Machine-learning estimates, not calculations

## Pt (111) on hexagonal CdS (0001)B
estimated r2SCAN+rVV10 results
remark: this method failed a lab check: work of separation
work of separation (WoS): 1.91 J/m^2

## Fd-3m Ti2C(110) on I4/mmm Ba2SnO4(001)
estimated r2SCAN+rVV10 results
remark: this method failed a lab check: work of separation
work of separation (WoS): 1.8 J/m^2

## AuZn (110) on YGe3 (010)
estimated r2SCAN+rVV10 results
work of separation (WoS): 2.38 J/m^2

## Fm-3m VN(100) on Pm-3m CuAu3(111)
estimated r2SCAN+rVV10 results
work of separation (WoS): 1.48 J/m^2

## V2GaC (10-10) on Sn (100)
estimated r2SCAN+rVV10 results
work of separation (WoS): 1.47 J/m^2

## Ag2F (10-10) on Co2FeAl (100)
estimated r2SCAN+rVV10 results
work of separation (WoS): 2.88 J/m^2

## In (101) on AlSb (111)A
estimated r2SCAN+rVV10 results
remark: this method failed a lab check: work of separation
work of separation (WoS): 0.91 J/m^2

## As (0001) on Nb3S4 (11-20)
estimated r2SCAN+rVV10 results
work of separation (WoS): 0.46 J/m^2

## Zr3AlN (001) on Ti2AlN (10-10)
estimated r2SCAN+rVV10 results
work of separation (WoS): 2.22 J/m^2

## P-3m1 SrMg2Sb2(0001) on P-3m1 CaMg2Bi2(0001)
estimated r2SCAN+rVV10 results
work of separation (WoS): 1.29 J/m^2

## Cd (0001) on hexagonal NbN (10-12)
estimated r2SCAN+rVV10 results
work of separation (WoS): 2.43 J/m^2

## TiNiSn (110) on Ba2BiSbO6 (01-12)
estimated r2SCAN+rVV10 results
work of separation (WoS): 1.4 J/m^2

## LaPt2 (110) on TiW (110) [bcc (110)]
estimated r2SCAN+rVV10 results
work of separation (WoS): 3.84 J/m^2

## LiF (110) (rock salt structure) covered by Co (0001)
estimated r2SCAN+rVV10 results
remark: this method failed a lab check: a work of adhesion's change between two substrates
interfacial cleavage energy: 0.59 J/m^2

## CoSn (0001) on PbTe (111)
estimated r2SCAN+rVV10 results
remark: this method failed a lab check: work of separation
work of separation (WoS): 1.66 J/m^2

## hexagonal Co (10-10) on Na2O (111)
estimated r2SCAN+rVV10 results
remark: this method failed a lab check: work of separation
work of separation (WoS): 0.61 J/m^2

## Fm-3m ThN(111) on I-42m Cu2HgGeS4(110)
estimated r2SCAN+rVV10 results
remark: this method failed a lab check: work of separation
work of separation (WoS): 3.12 J/m^2

## P4/mmm MnIr(110) on P4/mmm TaRu(101)
estimated r2SCAN+rVV10 results
work of separation (WoS): 4.8 J/m^2

## RuO2 (100) on MoP (10-11)
estimated r2SCAN+rVV10 results
work of separation (WoS): 2.92 J/m^2

## SrMg (110) on IrAs3 (110)
estimated r2SCAN+rVV10 results
remark: this method failed a lab check: work of separation
work of separation (WoS): 2.54 J/m^2

## Pm-3m NdHg(111) on Pm-3m LaSn3(111)
estimated r2SCAN+rVV10 results
work of separation (WoS): 1.65 J/m^2

## ThTe (111) on CuInSe2 (101)
estimated r2SCAN+rVV10 results
remark: this method failed a lab check: work of separation
work of separation (WoS): 2.4 J/m^2

## BaNb7O9 (001) on Au (100)
estimated r2SCAN+rVV10 results
work of separation (WoS): 1.49 J/m^2

## GeF2 (101) on BaTe3 (100)
estimated r2SCAN+rVV10 results
work of separation (WoS): 0.22 J/m^2